Surrogate-model predictions

I on the Ge site paired with a Ge vacancy carrying total charge -2 in germanium was studied in ML-estimated HSE06, where its energy barrier for diffusion (excluding formation) equals 1.35 eV. Ni_Zn with a neighbouring V_Zn [-1] in zinc-blende ZnS was studied in ML-predicted r2SCAN, where its migration barrier equals 1.27 eV. Within ML-estimated r2SCAN, the +1 state of H on the C site paired with a C vacancy in 4H-SiC is found to have a rate-limiting migration barrier of 2.95 eV. Within ML-predicted r2SCAN, Fe on Sn moving with a neighbouring V_Sn in charge state -5 in rutile SnO2 is found to have a migration barrier of 2.14 eV. S_i [-2] in zinc-blende ZnTe was studied in ML-predicted HSE06, where its kinetic barrier to long-range diffusion equals 1.23 eV. Within ML-HSE06, the +2 state of S(O) diffusing via V(O) in ZrO2 (tetragonal) is found to have a hopping barrier for long-range diffusion of 1.53 eV. Within estimated HSE06, mobile interstitial Pt [+4] in GeO2 (rutile) is found to have a hopping barrier for long-range diffusion of 2.33 eV. Mobile interstitial Ru in the +2 charge state in Si2N2O (orthorhombic) was studied in ML-estimated r2SCAN, where its long-range migration barrier equals 0.88 eV. Within ML-predicted r2SCAN, P_int in the +3 charge state in TiO2 (rutile) is found to have a migration barrier of 1.38 eV. Ar(i) in the 0 charge state in HfSiO4 in I41/amd (zircon-type) was studied in surrogate HSE06, where its migration barrier equals 0.16 eV. Within ML-HSE06, Sr substituting Be and migrating via a Be vacancy [-2] in wurtzite BeO is found to have a migration enthalpy of 2.53 eV. Within estimated r2SCAN, the +2 state of Pt in interstitial configuration in cuprite Cu2O is found to have a migration barrier of 1.05 eV.